Machine-learning estimates, not calculations

{"compound": "Ge", "system": "oxygen–bismuth complex (O_Ge–Bi_Ge)", "method": "ML-hybrid DFT (HSE06)", "binding energy (positive if they attract) (between neutral defects) [eV]": 1.49}
{"compound": "α-Al2O3", "system": "vacancy–beryllium complex (V_O–Be_Al)", "method": "estimated hybrid DFT (HSE06)", "binding energy (positive if they attract) (Fermi level at mid-gap) [eV]": 1.42}
{"compound": "monoclinic ordered Hf0.5Zr0.5O2", "space_group": "Pc, no. 7", "system": "strontium–arsenic complex (Sr_Hf–As_Hf), compositionally ordered alloy", "method": "surrogate hybrid DFT (HSE06)", "binding energy (positive if they attract) (As_Hf(+1) + Sr_Hf(-2) → As_Hf–Sr_Hf(-1)) [eV]": 0.83}
{"compound": "monoclinic HfO2", "system": "cobalt–niobium complex (Co_i–Nb_Hf)", "method": "estimated hybrid DFT (HSE06)", "binding energy (positive if they attract) (Nb_Hf(-1) + Co_i(-1) + e⁻ → Nb_Hf–Co_i(-3)) [eV]": 0.26}
{"compound": "InP", "system": "silicon–fluorine complex (Si_In–F_P)", "method": "ML-estimated hybrid DFT (HSE06)", "binding energy (positive if they attract) (between neutral defects) [eV]": 0.84}
{"compound": "ZrSiO4", "space_group": "I41/amd", "system": "Sn on Zr's site next to interstitial Cl", "method": "ML-predicted hybrid DFT (HSE06)", "binding energy (positive if they attract) (Sn_Zr(0) + Cl_i(+2) → Sn_Zr–Cl_i(+2)) [eV]": 0.27}
{"compound": "bixbyite In2O3", "space_group": "Ia-3", "system": "interstitial Be next to interstitial Cr", "method": "ML-estimated hybrid DFT (HSE06)", "binding energy (positive if they attract) (Be_i(+2) + Cr_i(0) → Be_i–Cr_i(+2)) [eV]": 0.46}
{"compound": "argutite (GeO2)", "system": "potassium–vacancy complex (K_i–V_O)", "method": "ML-estimated hybrid DFT (HSE06)", "binding energy (positive if they attract) (v_O(+2) + K_i(+1) → v_O–K_i(+3)) [eV]": -0.43}
{"compound": "hafnon (HfSiO4)", "system": "potassium–arsenic complex (K_i–As_Hf)", "method": "surrogate hybrid DFT (HSE06)", "binding energy (positive if they attract) (As_Hf(-1) + K_i(+1) → As_Hf–K_i(0)) [eV]": 1.21}
{"compound": "Si", "system": "palladium–indium complex (Pd_Si–In_Si)", "method": "surrogate hybrid DFT (HSE06)", "binding energy (positive if they attract) (In_Si(-1) + Pd_Si(0) → In_Si–Pd_Si(-1)) [eV]": 0.59}
{"compound": "zinc blende SiC", "system": "aluminum–aluminum complex (Al_Si–Al_C)", "method": "ML-estimated hybrid DFT (HSE06)", "binding energy (positive if they attract) (between neutral defects) [eV]": 1.73}
{"compound": "β-Si3N4", "system": "vacancy–arsenic complex (V_N–As_Si)", "method": "ML-predicted hybrid DFT (HSE06)", "binding energy (positive if they attract) (As_Si(+1) + v_N(+1) → As_Si–v_N(+2)) [eV]": 0.58}
{"compound": "m-ZrO2", "system": "rhenium–calcium complex (Re_Zr–Ca_Zr)", "method": "estimated hybrid DFT (HSE06)", "binding energy (positive if they attract) (Fermi level at the host's own trapped hole's level) [eV]": 0.29}
{"compound": "GaAs", "system": "tin–phosphorus complex (Sn_Ga–P_Ga)", "method": "ML-predicted hybrid DFT (HSE06)", "binding energy (positive if they attract) (Fermi level at mid-gap) [eV]": -0.19}
{"compound": "diamond (C)", "system": "cobalt–sulfur complex (Co_i–S_C)", "method": "ML-predicted hybrid DFT (HSE06)", "binding energy (positive if they attract) (S_C(0) + Co_i(+1) → S_C–Co_i(+1)) [eV]": 1.37}
{"compound": "GaN", "system": "complex of a vanadium interstitial and an indium-for-gallium substitution", "method": "ML-predicted hybrid DFT (HSE06)", "binding energy (positive if they attract) (In_Ga(0) + vanadium_i(+1) → In_Ga–vanadium_i(+1)) [eV]": 0.16}